According to ML-HSE06 with spin–orbit coupling, the GaSb/GaAsSb (Sb fraction 0.125) interface, coherently strained to (001)-oriented GaAs (remark: this method failed a lab check) has a valence band offset (GaSb relative to GaAs0.875Sb0.125) of 0.93 eV.